Estimates for ideal, clean interfaces

Compound; Method; Interfacial work of separation [J m-2]
cubic YbHg(100) on a cubic VTc(111) substrate; ML-r2SCAN+rVV10; 2.95